compound & symmetry & theory & result \\
\hline
GaZrNbO6 & P1 & ML-DFT (r2SCAN) & theoretical density 5.70 g/cm^3 \\
CuNiSbPd$_6$ & Cmmm, orthorhombic & ML-DFT (r2SCAN) & elastic tensor component C$_{13}$ 139 GPa \\